We used a machine-learned model to estimate what the named method would give for every value below; these are not calculations or measurements. Some random noise has been added.

Our ML-r2SCAN+rVV10 estimate of the relaxed work of separation (cost per unit area of detaching the film, with the impurity on the more favourable face) for CuPd(110) deposited over C at an areal density of 3.3 nm^-2 on HfO2(101) (tetragonal zirconia structure) (remark: this method failed a lab check: a work of adhesion's change between two substrates) is about 0.8 J/m2.
Using ML-HSE06, we find that the binding energy (drop in energy from two distant neutral defects to one neutral pair) for InP containing vanadium on the In sublattice and an extra W atom between lattice sites as nearest neighbours is 1.34 eV.
The entry for the interface between Sn(100) and lithium niobate-type LiTaO3(10-10) containing a sheet density of 3.6e14 B atoms per cm² (remark: this method failed a lab check: a work of adhesion's change between two substrates) records the ML-r2SCAN+rVV10 relaxed separation energy per unit area as 0.6 J/m2.
For the neutral-state binding energy for the Si-on-O substitution and the In-on-Ga substitution side by side in β-Ga2O3, the ML-HSE06 value is 0.0 eV.
For P occupying one C site directly beside an extra Mn atom between lattice sites in 3C-SiC, the binding energy (neutral pair relative to its separate neutral parts, positive if bound) expected from ML-HSE06 is 1.6 eV.
If you need the pairing energy (isolated neutral defects minus neutral pair, positive if bound) for Sb occupying one N site next to the Mo_B substitutional defect in BN (P63/mmc), ML-HSE06 gives 2.6 eV.
The predicted pair binding energy for a pair of adjacent defects in SiGe, ordered as zinc blende (the real alloy is random) comprising vanadium on the Ge sublattice and the Cu interstitial (remark: all defects neutral), using ML-HSE06, is 2.1 eV.
Note on the Zn-on-Si substitution where WSi2 (MoSi2 type) meets Si(001) (remark: an idealized interface): bulk-to-interface segregation energy with ML-r2SCAN is about -1.86 eV.
Within ML-HSE06, the binding energy (drop in energy from two distant neutral defects to one neutral pair) for SiGe (F-43m) containing the Co_Ge substitutional defect and the C_i defect as nearest neighbours comes to 1.7 eV.
The ML-r2SCAN relaxed separation energy per unit area for ζ-Fe2N-type Mo2C(110) coated with Tl(0001), with 10.9 atoms of Cl per square nanometre at the boundary (remark: not checked against measurements) is about 1.0 J/m2.
Within the ML-r2SCAN approximation, the segregation energy per dopant atom for Cu at an interstitial site placed at the Y2C (relaxed from COD 1531888)-on-Si(001) interface (remark: an idealized interface) takes the value -2.0 eV.
